Estimates, from a fitted model

Columns: ML-estimated energy gap [eV]; ML-estimated Debye temperature [K]; ML-estimated enthalpy of formation [eV/atom]; ML-estimated Young's modulus [GPa]
chromium indium selenide (CrInSe$_{3}$) | 0.90 213 -0.68 55
GdFeGe2O7 (C2/m) | 2.69 437 -2.34 150
Cs$_{2}$SnI$_{5.51}$Cl$_{0.49}$ | 1.28 100 -1.12 13
Na$_{2}$CrCl$_{4.42}$O$_{1.58}$ | 1.98 189 -1.57 16
sodium aluminum sulfide (NaAlS$_{2}$) | 4.34 315 -1.47 40
orthorhombic Ba$_{3}$Y$_{2}$(PS$_{4}$)$_{4}$ (Pbcn) | 3.38 250 -1.38 43
RbTbTiO4 | 3.91 391 -3.28 130
AlV$_{2.7}$Te$_{0.3}$O$_{9}$ | 2.60 423 -2.43 78